Rough figures, taken from calculations and perturbed at random

approximate HSE06 predicts that C(O)-C(O) in corundum (Al₂O₃) (remark: a level of C_O–C_O may be missing) has a pairing energy for C(O)⁰ + C(O)⁺¹ ⇌ (C(O)–C(O))⁺¹ (energy released on pairing) of 4.44 eV.
approximate HSE06 gives Cl(O)-La(Zr) in monoclinic ZrO₂ (P2₁/c, No. 14) a pairing energy for Cl(O)⁺¹ + La(Zr)⁻¹ ⇌ (Cl(O)–La(Zr))⁰ (energy released on pairing) of 0.99 eV.
approximate HSE06 gives N(O)-Zr(Ga) in beta-Ga₂O₃ (C2/m, No. 12) (remark: N_O–Zr_Ga(+5) may not be converged; the host may rearrange around N_O–Zr_Ga(+5)) a pairing energy for N(O)⁺⁴ + Zr(Ga)⁺¹ ⇌ (N(O)–Zr(Ga))⁺⁵ (energy released on pairing) of -2.33 eV.
approximate HSE06 gives Ga(Zn)-V(In) in InGaZnO₄ (P2/m, No. 10) (alloy in an ordered configuration) (remark: Ga_Zn–v_In(+2) can rearrange into a lower defect; the host may rearrange around Ga_Zn–v_In(+2); a lower state of Ga_Zn–v_In(+2) may be missing; Ga_Zn–v_In can rearrange into a lower defect; the host may rearrange around v_In(0)) a pairing energy for EF at the VBM (energy released on pairing) of 0.58 eV.
approximate HSE06 gives Na on Zn's site next to interstitial Zn in wurtzite ZnO (P63mc) (remark: Na_Zn–Zn_i(+1) has rearranged away from the named sites; a level of Na_Zn may be missing) a pairing energy for EF at midgap (energy released on pairing) of 2.3 eV.
approximate HSE06 gives Mg(Si)-P(C) in 4H-SiC a pairing energy for neutral pair from neutral constituents (energy released on pairing) of 3.12 eV.
approximate HSE06 predicts that Hf(Si)-Zr(Si) in quartz (SiO₂) (P3₂21, No. 154) has a pairing energy for EF at midgap (energy released on pairing) of -0.13 eV.
approximate HSE06 gives Mg(Al)-Zr(Al) in wurtzite AlN a pairing energy for EF at midgap (energy released on pairing) of 0.51 eV.
approximate HSE06 gives Al on Sc's site next to a vacancy of Sc in cubic Sc2O3 (Ia-3) a pairing energy for EF at the CBM (energy released on pairing) of -0.38 eV.
approximate HSE06 gives In(Hf)-Sn(Hf) in baddeleyite-type HfO₂ a pairing energy for neutral pair from neutral constituents (energy released on pairing) of -0.23 eV.
approximate HSE06 predicts that F(O)-Hᵢ in ordered Hf₀.₅Zr₀.₅O₂ (Pc, No. 7) (alloy in an ordered configuration) has a pairing energy for F(O)⁺¹ + Hᵢ⁺¹ ⇌ (F(O)–Hᵢ)⁺² (energy released on pairing) of -0.04 eV.
approximate HSE06 predicts that Al(In)-Al(In) in bixbyite In₂O₃ has a pairing energy for Fermi level at the host's own trapped hole's level (energy released on pairing) of -0.29 eV.